Compound	Symmetry	System	Theory	Migration barrier [eV]
MgZnTe2	Pmc21	Mg migration by the vacancy mechanism, charge: 2, path: the easiest	ML-r2SCAN+rVV10 on a learned potential's paths	0.78
lithium copper sulfide (Li₅CuS₃)	C2/c	sulfur vacancy migration, ion charge: -2, path: the easiest	ML-r2SCAN+rVV10 on a learned potential's paths	1.27